{"formula": "tetragonal Zn3P2 (001) grown on rhombohedral MgTiO3 (10-14)", "xc": "ML-r2SCAN+rVV10 with HSE06 band edges", "valence offset (film less substrate) [eV]": 4.37}